According to ML-r2SCAN+rVV10, the single-layer MoSe2/Pd (110) interface has a unrelaxed work of separation of 1.5 J/m².

According to ML-r2SCAN+rVV10, amorphous Si53Hf47 oxide (remark: a learned potential made the glass) has a density of 5.3 g/cm³.

According to an ML model of the study of a defect (r2SCAN+rVV10, against HSE06's band edges), a Ge_N center in AsCa3N (Pnma) (remark: further charges may be stable) has a defect's formation energy in mid-gap, under the growth that favours it of 3.3 eV.

At the ML-r2SCAN+rVV10 level, Cs2HgF (Cmcm) shows a predicted band gap of 0.0 eV.